{"compound": "Ca3Nd7CrMo7O35", "space_group": "P2_1/c", "method": "ML-r2SCAN+U", "remark": "4f levels left out", "predicted band gap [eV]": 1.14}